Values estimated by a neural network for possibly hypothetical materials (not calculations).

Ba2BiTaS6 (space group C2/m) by ML-r²SCAN+rVV10 => hole mass 0.72 mₑ
C11H13N2O2PS (space group P-1) by ML-r²SCAN+rVV10 => hole mass 10.1 mₑ
K5Mg6Te3P9 (space group C2/m) by ML-r²SCAN => hole mass 1.03 mₑ
Li6Hf3ZrAg2Se12 (space group Cm) by ML-r²SCAN => hole mass 0.58 mₑ
YAgMo2O8 (space group P21/m) by ML-r²SCAN => hole mass 3.8 mₑ
Co(N2H5)2(WO4)2 (space group P-1) by ML-r²SCAN+U+rVV10 => hole mass 12.6 mₑ
CsRbTiF6 (space group R-3m) by ML-r²SCAN => hole mass 18.9 mₑ
Ba2UO5 (space group Cmcm) by ML-r²SCAN => hole mass 2.97 mₑ
Rb3Ba2MgF9 (space group P-3m1) by ML-r²SCAN => hole mass 7.7 mₑ
(NF4)(N3) (space group Pmna) by ML-r²SCAN+rVV10 => hole mass 6.3 mₑ
LiYMgWN4 (space group Pna21) by an ML model of a calculation of effective masses (r²SCAN on HSE06's structure, without spin-orbit coupling) => avg. mh* 2.52 mₑ
Pb2HfZrO6 (space group Cm) by ML-r²SCAN => hole mass 0.74 mₑ
K2Se6O4Br2·2H2O (space group P21/c) by ML-r²SCAN+rVV10 => hole mass 2.56 mₑ
ZnReF6 (space group R-3) by ML-r²SCAN+U => hole mass 11.2 mₑ
SrZn2O3 (space group Pnma) by ML-r²SCAN => hole mass 2.41 mₑ
RbZnAuS2 (space group Cmme) by ML-r²SCAN, averaged at 300 K, over all directions => avg. mh* 0.66 mₑ
K2Ca2WO6 (space group C2/m) by ML-r²SCAN => hole mass 4.8 mₑ
CaHgTe2 (space group P-6m2) by ML-r²SCAN+rVV10 => hole mass 0.62 mₑ
Tl3UBr6 (space group P21/c) by ML-r²SCAN+rVV10 => hole mass 21.0 mₑ
ScZn3P3 (space group P63/mmc) by ML-r²SCAN => hole mass 0.39 mₑ
BaRaSc2Au2F16 (space group P-1) by ML-r²SCAN => hole mass 19.9 mₑ
FeTc4NiO16 (space group C2/m) by ML-r²SCAN+U+rVV10 => hole mass 9.9 mₑ
La2MgO4 (space group I4/mmm) by ML-r²SCAN => hole mass 1.84 mₑ
GaIBr4 (space group C2/c) by ML-r²SCAN+rVV10 => hole mass 4.3 mₑ
K2HfCl6 (space group P21/c) by ML-r²SCAN+rVV10 => hole mass 5.2 mₑ
CaHfNi2Sb2 (space group I-42d) by ML-r²SCAN => hole mass 0.48 mₑ
Pb2(IO3)(TaO4) (space group P21/c) by ML-r²SCAN => hole mass 3.5 mₑ
Ag2RhH5 (space group I4mm) by ML-r²SCAN => hole mass 0.60 mₑ
Sm4PaCuTe6PtS3 (space group Cmcm) by ML-r²SCAN+rVV10 => hole mass 0.89 mₑ
O12H14CdI2N2 (space group C2/c) by ML-r²SCAN+rVV10 => hole mass 10.8 mₑ
MgSrGeO4 (space group Imma) by ML-r²SCAN+U => hole mass 2.34 mₑ
Li6TlLaO6 (space group R-3m) by ML-r²SCAN => hole mass 2.11 mₑ